Compound  Space group  Theory  Remark  Result
SrNd₂CuO₅  #127  ML-DFT (r2SCAN)  4f moments left out  largest local moment 0.56 Bohr magnetons
Zn₀.₈₇₅Mg₀.₁₂₅Se₀.₉₃₇₅Te₀.₀₆₂₅/AlP, strained to GaAs (001)  -  ML-HSE06 + spin-orbit coupling  -  estimated band gap of Zn₀.₈₇₅Mg₀.₁₂₅Se₀.₉₃₇₅Te₀.₀₆₂₅ 2.22 eV